Neither calculated nor measured, every value below is a machine-learned model's estimate of what the named method would find. Some random noise has been added.

For Be at a site normally held by Ge at the plane of contact between amorphous Al2Si2O7 and Ge(001) (remark: an idealized interface; a learned potential made the glass), the interfacial segregation energy (energy at the preferred interface site, taking the semiconductor interior as zero) at the ML-predicted r2SCAN level of theory is -3.13 eV.
ML-predicted r2SCAN | the Na interstitial at the boundary between SiGe(110) and a film of V3Si (remark: an idealized interface) | segregation energy (dopant energy at the best interface site minus that inside the semiconductor) | -1.66 eV
ML-predicted r2SCAN predicts the minimum segregation energy (interface minus semiconductor interior, at the most favourable site) for a single Cu interstitial sitting between the IrGa film and the Si(111) surface (remark: an idealized interface) to be -1.1 eV.
With the ML-predicted r2SCAN functional, the interfacial segregation energy (energy at the preferred interface site, taking the semiconductor interior as zero) for a single Se atom replacing Ge at the buried interface of Cd-covered Ge(001) (remark: an idealized interface) works out to about -2.0 eV.
We report the ML-predicted r2SCAN interface segregation energy (referenced to the dopant inside the semiconductor, negative if the best interface site attracts it) for the B-on-Si substitution in the interfacial region of NiGe/Si(110) (remark: an idealized interface) as -0.68 eV.
ML-predicted r2SCAN best-site segregation energy for a substitutional As atom at the junction of Hf2Au and Si(110) (remark: an idealized interface): -1.2 eV.
ML-predicted r2SCAN puts the interfacial dopant segregation energy for interstitial O at the interface between Lu3Si5 and Ge(111) (remark: an idealized interface) at -3.45 eV.
Modelling In at a site normally held by Si sitting between the ScSi film and the SiGe(110) surface (remark: an idealized interface) with ML-predicted r2SCAN, one finds that the bulk-to-interface segregation energy is about -1.00 eV.
For a system consisting of the VRh3 (relaxed from COD 1523066)/Ge(001) interface with Na at an interstitial site (remark: an idealized interface), the ML-predicted r2SCAN minimum segregation energy (interface minus semiconductor interior, at the most favourable site) is -1.7 eV.
For Te substituting for Si at the buried interface of ScNi2Ga-covered Si(110) (remark: an idealized interface), ML-predicted r2SCAN gives the interfacial segregation energy (energy at the preferred interface site, taking the semiconductor interior as zero) as about -1.9 eV.
Next is a single Bi atom replacing Si at the boundary between Si(001) and a film of RuZn3 (remark: an idealized interface), where ML-predicted r2SCAN puts the bulk-to-interface transfer energy (dopant energy at the best interface site minus that in the semiconductor) at -0.71 eV.
What does ML-predicted r2SCAN give for the segregation energy of an interface between VGe2 and Si(001) containing a single Hf interstitial (remark: an idealized interface)? about -2.24 eV.
Q: What is the ML-predicted r2SCAN interface segregation energy for Au at an interstitial site at the boundary between Si(001) and a film of YH2 (remark: an idealized interface)? A: -1.91 eV.
Density functional theory with ML-predicted r2SCAN puts the segregation energy (dopant energy at the best interface site minus that inside the semiconductor) for Sn on the Si sublattice where ScAg meets Si(110) (remark: an idealized interface) at 0.2 eV.
